Within ML-r2SCAN+rVV10 with HSE06 band edges, Pt3Sn(111)/baddeleyite-type HfO2(111) is found to have a ΦBn of 2.32 eV.
Within ML-r2SCAN and r2SCAN+rVV10, ScCuCaTeSe2 [Cmcm, no. 63] is found to have an electronic part of the relative permittivity (εel) of 8.8.
Zn6Sc4Mg4Lu6O25 [P-1, no. 2] was studied in ML-r²SCAN, where its average electron effective mass equals 0.47 m₀.
Vacancy-mediated O self-diffusion in MoHf7O16 [I-4m2, no. 119] (ion charge: -2, path: the easiest) was studied in ML-HSE06 on a learned potential's paths, where its migration barrier Em equals 0.42 eV.
The (112) surface plane of Mn2V3 [I4/mmm, no. 139] was studied in ML-r²SCAN, where its workfunction equals 3.91 eV.
Within ML-r2SCAN+rVV10, non-crystalline Te–Nb–Ge–Al–O (24.8 at.% Te, 3.3 at.% Nb, 3 at.% Ge, 2 at.% Al and 66.9 at.% O) (remark: a learned potential made the glass) is found to have a formation energy per atom of -1.45 eV/atom.
double-layer CdFeI4 was studied in ML-r2SCAN+rVV10 (remark: this method failed a lab check), where its separation work equals 0.210 J/m².
Within ML-r²SCAN, Sc6Bi3As2Te [C2/m] is found to have a bulk elastic modulus of 72 GPa.